Machine-learning estimates for real and hypothetical materials

When orthorhombic Co21Ga2Zn3Zr in Cmmm, no. 65 is calculated with ML-r2SCAN meta-GGA, the R(550 nm) is 60 %.
We ran ML-r2SCAN meta-GGA on tetragonal CoGeNb4 in P4/mcc, no. 124 and found that its hydrostatic bulk modulus is 197 GPa.
When trigonal CaCr2Ge2O8 in P-3, no. 147 is calculated with ML-r2SCAN meta-GGA, the largest gap in the vibrational density of states (VDOS) is 153 cm^-1.
When tetragonal HfMgNZr2 in P4/mmm, no. 123 is calculated with ML-r2SCAN meta-GGA, the real part of the relative permittivity at 633 nm is 5.
We ran ML-r2SCAN meta-GGA on trigonal Pt6Rh2Sr3Y8 in P-3m1, no. 164 and found that its electrical resistivity times electron MFP is 26 ×10⁻¹⁶ Ω m².
We ran ML-r2SCAN meta-GGA on monoclinic C3ScW2Y in Cm, no. 8 and found that its atomic volume is 14 Å^3/atom.
When monoclinic F2OSe in P2_1, no. 4 is calculated with ML-r2SCAN+rVV10, the vib. free energy (50 K) is 59 meV per atom.
When the (111) surface of orthorhombic P3Rb2 in Fmmm, no. 69 is calculated with ML-r2SCAN+rVV10, the predicted E_g(surface) is 0.9 eV.
When monoclinic S6Ti2Zr in C2/m, no. 12 is calculated with ML-r2SCAN+rVV10 shifted to the HSE06 gap, the Δn (long-wavelength limit) is 0.7.
We ran ML-r2SCANh on Mg5Zn7S12 in P21 and found that its net magnetization is 0.00 μB per atom.
When FrRaBi5Te9 in P-1 is calculated with ML-r2SCAN shifted to the HSE06 gap + SOC, the RI at 589 nm is 4.5.
When monoclinic F8TeV2 in P2/c, no. 13 is calculated with ML-r2SCAN meta-GGA, the E_g (r2SCAN, no SOC) is 0.9 eV.
When tetragonal K3Li2Sb3Zn2 in P4/nmm, no. 129 is calculated with ML-r2SCAN+rVV10, the predicted rate of change of the minimum vertical gap with the natural logarithm of volume is -0.6 eV.
When Ba4SiAs4 in P42/nmc is calculated with ML-r2SCAN and r2SCAN+rVV10, the electronic polarisability is 51 Å³ per formula unit.
When orthorhombic Ag2Mg4Sr in Cmmm, no. 65 is calculated with ML-r2SCAN meta-GGA, the average imaginary part of the interband relative permittivity (800–2500 nm) is 32.
When cubic Ba4GeP4 in P-43n, no. 218 is calculated with ML-r2SCAN+rVV10, the predicted rate of change of the minimum vertical gap with the natural logarithm of volume is 0.9 eV.